Ba₃V₂O₈ (011̄2) (R3̄m)/CuGaS₂ (110) (I4̄2d) interface / ML-r2SCAN+rVV10 with HSE06 band edges / VBO (Ba₃V₂O₈ − CuGaS₂): -2.98 eV